Estimated by a model fitted to DFT

Crystal; Functional; Remark; Work of separation [J/m²]
Cmcm NiB(010) on top of Fm-3m GdSb(100); surrogate r²SCAN+rVV10; -; 1.79
Fm-3m Al(100) on top of I4/mmm Y₂BiO₂(001); surrogate r²SCAN+rVV10; -; 2.4
P6₃/mcm Hf₅Si₃(0001) on top of Pm-3m ScPd₃(100); surrogate r²SCAN+rVV10; -; 4.36
Sb(0001) on Si2N2O(010) (sinoite structure); surrogate r²SCAN+rVV10; this method failed its lab check; 0.52
I4₁/amd Sn(100) on top of Fddd InOF(100); surrogate r²SCAN+rVV10; this method failed a lab check: work of separation; 1.08
P6/mmm TaB₂(10-12) on top of P6₃/mmc AuSn(0001); surrogate r²SCAN+rVV10; -; 2.87
Cmcm Hf₃AlN(021) on top of P-42₁m BaS₃(100); surrogate r²SCAN+rVV10; this method failed a lab check: work of separation; 3.5
P-3m1 Co2AlSi2(01-11) on Pm-3m SrTiO3(100); surrogate r²SCAN+rVV10; this method failed a lab check: work of separation; 2.13
P63/mmc Nb4AlC3(0001) on P63mc AlN(0001)A; surrogate r²SCAN+rVV10; this method failed a lab check: work of separation; 4.03
P-3m1 TiSe₂(0001) on top of P-3m1 La₂O₂Se(0001); surrogate r²SCAN+rVV10; this method failed a lab check: work of separation; 0.47
Fm-3m Co₂MnSi(110) on top of Pm-3m CoGa(110); surrogate r²SCAN+rVV10; -; 4.36
P21/m HfTe3(001) on P21/c Ba2Bi2O5(011); surrogate r²SCAN+rVV10; this method failed a lab check: work of separation; 0.4
Fm-3m Au(100) on Fm-3m RbBr(110); surrogate r²SCAN+rVV10; this method failed a lab check: work of separation; 0.45
P4₂/mnm TaO₂(100) on top of Pnma BeAl₂O₄(101); surrogate r²SCAN+rVV10; this method failed a lab check: work of separation; 2.32
Ir(001) bonded to Sr-terminated orthorhombic perovskite-structured SrHfO₃(101); surrogate r²SCAN+rVV10; this method failed a lab check: a work of adhesion's change between two substrates; 1.36
Cmc2₁ ZrGeTe₄(010) on top of I-42m Ag₂ZnSnS₄(001); surrogate r²SCAN+rVV10; -; 0.32